amorphous Mo50Zr50 oxide / ML-r2SCAN with HSE06's shift (remark: a learned potential made the glass; this method failed a lab check) / n at 633 nm: 2.048
glassy Si₃₀.₂Ga₄.₅O₆₁.₃N₃.₉ / ML-r2SCAN with HSE06's shift (remark: a learned potential made the glass; this method failed a lab check) / n at 633 nm: 1.528
amorphous Hf76Mg24 oxide / ML-r2SCAN with HSE06's shift (remark: a learned potential made the glass; this method failed a lab check) / n at 633 nm: 2.022
glassy La₁₅.₄Zr₁₃.₆Si₆.₈O₆₄.₁ / ML-r2SCAN with HSE06's shift (remark: a learned potential made the glass; this method failed a lab check) / n at 633 nm: 2.005